{"compound": "Ta2Sr3Pb6", "space_group": "Cmmm", "method": "ML-DFT-r2SCAN", "remark": "probably metallic, and in good metals electrons carry most of the heat", "κ_ph,min [W/mK]": 0.339}
{"compound": "TaAuBe", "space_group": "Cmcm", "method": "ML-DFT-r2SCAN", "remark": "probably metallic, and in good metals electrons carry most of the heat", "κ_ph,min [W/mK]": 0.90}